crystal	method	remark	EWF [eV]
SiO₂ with an Au₃Nb overlayer	ML-r2SCAN	a learned potential made the glass; this method failed a lab check	4.55
crystalline Ta3Mo on amorphous HfO2	ML-r2SCAN	a learned potential made the glass; this method failed a lab check	3.80
crystalline Nb3NiN4 on amorphous ZrO2	ML-r2SCAN	a learned potential made the glass; this method failed a lab check	3.77
Tl3Cu on amorphous SiO2	ML-r2SCAN	a learned potential made the glass; this method failed a lab check	3.71
Al₂O₃ with an Y₃Ti overlayer, with 4.5 interfacial O atoms per nm²	ML-r2SCAN	a learned potential made the glass; this method failed a lab check	3.25
Al₂O₃ with a crystalline Nb₃AlN₄ overlayer	ML-r2SCAN	a learned potential made the glass; this method failed a lab check	4.19
crystalline Sr3TiN4 on amorphous HfO2	ML-r2SCAN	a learned potential made the glass; this method failed a lab check	3.59
Al₂O₃ with a largely disordered Ba₃Cd overlayer, with 7 interfacial O atoms per nm²	ML-r2SCAN	a learned potential made the glass; this method failed a lab check	3.20
crystalline RuMn on amorphous HfSiO4	ML-r2SCAN	a learned potential made the glass; this method failed a lab check	4.66
Mo3W on amorphous HfO2	ML-r2SCAN	a learned potential made the glass; this method failed a lab check	3.83
Al₂O₃ with a crystalline Ru₃In overlayer	ML-r2SCAN	a learned potential made the glass; this method failed a lab check	4.65
HfO₂ with a Mo₃Pd overlayer	ML-r2SCAN	a learned potential made the glass; this method failed a lab check	4.04
ZrO₂ with a crystalline Ti overlayer, with 7 interfacial O atoms per nm²	ML-r2SCAN	a learned potential made the glass; this method failed a lab check	3.60
crystalline TaYN2 on amorphous ZrO2	ML-r2SCAN	a learned potential made the glass; this method failed a lab check	3.59
HfO₂ with a crystalline Nb₃ScN₄ overlayer	ML-r2SCAN	a learned potential made the glass; this method failed a lab check	3.61
ZrO₂ with a MoBi overlayer	ML-r2SCAN	a learned potential made the glass; this method failed a lab check	4.29
Al₂O₃ with a Hf₃Ru overlayer	ML-r2SCAN	a learned potential made the glass; this method failed a lab check	3.68
SiO₂ with a LaCd overlayer	ML-r2SCAN	a learned potential made the glass; this method failed a lab check	3.20
HfO₂ with a GaOs overlayer	ML-r2SCAN	a learned potential made the glass; this method failed a lab check	3.94
SiO₂ with a FeMo overlayer	ML-r2SCAN	a learned potential made the glass; this method failed a lab check	4.11
Sr3Au on amorphous ZrO2	ML-r2SCAN	a learned potential made the glass; this method failed a lab check	3.54
HfSiO₄ with a SrTi overlayer	ML-r2SCAN	a learned potential made the glass; this method failed a lab check	3.64
HfO₂ with a Ta₃Tl overlayer	ML-r2SCAN	a learned potential made the glass; this method failed a lab check	3.86
Ba3Ni on amorphous Al2O3	ML-r2SCAN	a learned potential made the glass; this method failed a lab check	3.23